Rough figures, taken from calculations and perturbed at random.

The approximate r2SCAN (Ansatz, unrelaxed) segregation energy from the bulk for As_Si at the a-Ti0.50Si0.50/Si contact (plane 2, site 1, 4 Si neighbours, wide sample 3) is -0.37 eV.
According to approximate DFT-r2SCAN, the segregation energy (from the interior of In0.25Ga0.75As) for Al incorporated on Ga or In sites at the In0.25Ga0.75As/GaAs(001) heterojunction interface (sheet concentration of 1.56×10¹⁴ atoms/cm²) equals about 0.05 eV.
The approximate DFT-HSE06 number for the binding energy (positive if they attract) (C_O(+3) + Mg_Hf(-2) → C_O–Mg_Hf(+1)) of a defect pair of C incorporated on the O sublattice and Mg incorporated on the Hf sublattice in baddeleyite-type HfO2 is about 3.0 eV.
In the case of Al-vacancy-assisted migration of Al-site Zn in θ-Al2O3 (q = -4) (remark: The guest and the vacancy have formal charges of one sign, so they may repel, and be kept together only by the definition), the upper bound on the migration barrier (in all three dimensions) from approximate DFT-r2SCAN is 2.8 eV.
The approximate r2SCAN+rVV10 with HSE06 band edges value of the electron barrier from the lower sheet into the upper for a vertical ZrS2/ZrSSe heterostructure of monolayers is 0.32 eV.
Next is Cl(i) diffusion in zinc-blende AlAs (q = +1), where approximate DFT-r2SCAN puts the migration barrier (in all three dimensions) at about 1.3 eV.
Within the approximate r2SCAN with HSE06 band edges approximation, the hole barrier for AuCu on InGaP2(001) (remark: this method failed its lab check) takes the value about 1.06 eV.
Result for a defect pair of Al incorporated on the Zn sublattice and Hf incorporated on the In sublattice in InGaZnO4 (P2/m, no. 10, atomically ordered alloy), approximate DFT-HSE06 level, binding energy (positive if they attract) (between neutral defects): about -0.4 eV.
The approximate DFT-HSE06 functional places the binding energy (positive if they attract) (between neutral defects) for a defect pair of N incorporated on the S sublattice and O incorporated on the S sublattice in molybdenite (MoS2) (P6_3/mmc, no. 194) (remark: N_S–O_S(0) has its parts in two layers) at about -0.21 eV.
In this work, the electron barrier for a cubic MgAu(100)/trirutile ZnSb2O6(100) stack (remark: this method failed a lab check: a barrier's change between two metals on one substrate) at the approximate r2SCAN+rVV10 with HSE06 band edges level is -0.46 eV.
We report the approximate DFT-HSE06 transition level above valence band (+6/+3) for a defect pair of N incorporated on the O sublattice and Sr incorporated on the Hf sublattice in ordered Hf0.5Zr0.5O2 (Pc, no. 7, atomically ordered alloy) (remark: the host may rearrange around N_O–Sr_Hf(+6); N_O–Sr_Hf(+6) may not be converged; the host may rearrange around N_O–Sr_Hf(+3)) as 0.8 eV.
